Predictions of a model fitted to DFT (not calculations):

| Compound | Space group | Theory | Interband contribution to ε2 at 1.5 eV |
|---|---|---|---|
| Ca₂NiIn₃ | P6₃/mmc, no. 194 | ML-r2SCAN | 27 |